Neural-network predictions (not simulated directly)

Calculations on Nd₂Te₃O₁₂ in C2/c, #15 with ML-DFT (r2SCAN) yield a ΔE(VB1–VB2) of 0.00 eV.
Calculations on Lu₂OPo₂ in Ibam, #72 with ML-DFT (r2SCAN) yield a ΔE(VB1–VB2) of 0.21 eV.
With ML-DFT (r2SCAN), we obtain for Cs2Mg3F8 in C2/m a ΔE(VB1–VB2) of 0.01 eV.
Calculations on actinium magnesium silver arsenide (AcMgAgAs₂) in P3m1, #156 with ML-r2SCAN+rVV10 yield a ΔE(VB1–VB2) of 0.00 eV.
With ML-r2SCAN+rVV10, we obtain for gadolinium orthothiophosphate in Ibca, #73 a ΔE(VB1–VB2) of 0.01 eV.
Calculations on Na₂SH₂Se in Pmc2₁, #26 with ML-DFT (r2SCAN) yield a ΔE(VB1–VB2) of 0.00 eV.
Calculations on C24H24N2O8 in P-1 with ML-r2SCAN+rVV10 yield a ΔE(VB1–VB2) of 0.15 eV.
With ML-DFT (r2SCAN), we obtain for zinc beryllium oxide (ZnBeO₂) in Pmc2₁, #26 a ΔE(VB1–VB2) of 0.03 eV.
With ML-r2SCAN+rVV10, we obtain for SnHgS₂Br in C2/m, #12 a ΔE(VB1–VB2) of 0.83 eV.
With ML-DFT (r2SCAN), we obtain for GaMn₄TaLi₃O₁₁ in P-3m1, #164 a ΔE(VB1–VB2) of 0.06 eV.
Calculations on Rb6Br5F in C2/m with ML-r2SCAN+rVV10 yield a ΔE(VB1–VB2) of 0.00 eV.
Calculations on GaAl7N8 in Cm with ML-DFT (r2SCAN) yield a ΔE(VB1–VB2) of 0.01 eV.
With ML-DFT (r2SCAN), we obtain for YSe₂F in P-1, #2 a ΔE(VB1–VB2) of 0.58 eV.
With ML-r2SCAN+rVV10, we obtain for CN in R-3m a ΔE(VB1–VB2) of 0.46 eV.
Calculations on silver barium plutonium bromide (AgBaPuBr₆) in P2₁2₁2₁, #19 with ML-r2SCAN+rVV10 yield a ΔE(VB1–VB2) of 0.00 eV.
Calculations on LuNbSe4 in C2/c with ML-DFT (r2SCAN) yield a ΔE(VB1–VB2) of 0.08 eV.